Values estimated by a neural network for possibly hypothetical materials

| formula | space group | functional | result |
|---|---|---|---|
| BaCaYCu2Pt2S | I4/mmm, tetragonal | ML-r²SCAN | states at Fermi level 0.340 per eV per atom |
| LaAgAsSb | I4/mmm | ML-r²SCAN | absorption of a small sphere in water (700 to 1350 nm) 6.49 μm²/μm³ |